crystal, theory, remark, estimated optical gap E_opt from Tauc extrapolation [eV]
amorphous Ti27Zr6.3O66.7, ML-r²SCAN with HSE06's shift, a learned potential made the glass; this method failed a lab check, 4.06